Estimates for ideal, clean interfaces

Fm-3m DyH2(111) on Fm-3m PtIn2(110) was studied in ML-estimated r²SCAN+rVV10, where its work of separation W_sep equals 1.7 J m⁻².

Within ML-estimated r²SCAN+rVV10, a Ru(0001)/TeO3(01-12) junction (remark: this method failed a lab check: work of separation) is found to have a work of separation W_sep of 3.77 J m⁻².

Within ML-estimated r²SCAN+rVV10, Im-3m Mo(110) on Pnma AlO2H(100) (remark: this method failed a lab check: work of separation) is found to have a work of separation W_sep of 0.74 J m⁻².

Within ML-estimated r²SCAN+rVV10, a NbB(010)/MnPt(001) junction is found to have a work of separation W_sep of 4.1 J m⁻².

a Mo3Ge(111)/Rb2SnCl6(111) junction was studied in ML-estimated r²SCAN+rVV10 (remark: this method failed a lab check: work of separation), where its work of separation W_sep equals 1.68 J m⁻².

Within ML-estimated r²SCAN+rVV10, a NbAs(001)/SiTe2(10-10) junction is found to have a work of separation W_sep of 3.05 J m⁻².

a HfIr3(111)/AcH2(111) junction was studied in ML-estimated r²SCAN+rVV10, where its work of separation W_sep equals 2.75 J m⁻².

Within ML-estimated r²SCAN+rVV10, an Ag(100)/CaWO4(001) junction (remark: this method failed a lab check: work of separation) is found to have a work of separation W_sep of 0.53 J m⁻².

Within ML-estimated r²SCAN+rVV10, a BaAgSb(0001)/AlPO4(0001) junction is found to have a work of separation W_sep of 1.59 J m⁻².

Within ML-estimated r²SCAN+rVV10, a Pt3Si(11-1)/Sn(100) junction is found to have a work of separation W_sep of 2.46 J m⁻².

Within ML-estimated r²SCAN+rVV10, a ZrS2(0001)/hexagonal Si3N4(0001) junction is found to have a work of separation W_sep of 0.81 J m⁻².

Within ML-estimated r²SCAN+rVV10, a CrB(010)/PtAs2(100) junction (remark: this method failed a lab check: work of separation) is found to have a work of separation W_sep of 3.02 J m⁻².